Predictions of a model fitted to DFT (not simulated directly).

SrAl2Sn2B (Cmmm) by ML-r2SCAN meta-GGA => estimated band gap 0.00 eV
As10H10O2S6Cu (C2/c, no. 15), nitrogen incorporated on the oxygen sublattice by ML-r2SCAN+rVV10 with HSE06 band edges (remark: further charges may be stable) => trap level E_t − E_v (+/0) 0.17 eV
MgAs2 (I4122, no. 98), gallium incorporated on the arsenic sublattice by ML-HSE06 hybrid DFT (remark: further charges may be stable) => trap level E_t − E_v (0/-) 1.01 eV
SnNiO (Imm2, no. 44) by ML-r2SCAN meta-GGA (remark: without LO-TO splitting) => highest phonon wavenumber at q = 0 (without LO–TO splitting) 497 cm^-1
CaY2MoO6 (P1) by ML-r2SCAN+U => conduction-band effective mass 11.5 m_0
BiSbO2S (P63mc, no. 186) by ML-HSE06 hybrid DFT => estimated band gap 1.77 eV
Fe(110) contact on NiSiN2(010) [Pna21] by ML-r2SCAN+rVV10 with HSE06 band edges (remark: this method failed a lab check) => Schottky barrier to the conduction band 1.73 eV
glassy Ta-Ge-Al-O (cation ratio Ta:Ge:Al = 61:20:19) by ML-r2SCAN meta-GGA (remark: a learned potential made the glass) => estimated band gap (tail states included) 3.72 eV
CdHg3Sr2O6 (P-3m1, no. 164) by ML-HSE06 hybrid DFT => estimated band gap 3.11 eV
NiPd3Ga (P4/nmm) by ML-r2SCAN meta-GGA => heat of formation -0.35 eV/atom
glassy Si₀.₇₃Al₀.₂₇OxNy (N/(N+O) = 0.33) by ML-r2SCAN meta-GGA (remark: a learned potential made the glass) => estimated band gap (tail states included) 3.76 eV
TcMn6Zr2Ba9As2O32 (P-3m1, no. 164) by ML-HSE06 hybrid DFT => high-frequency relative permittivity 4.78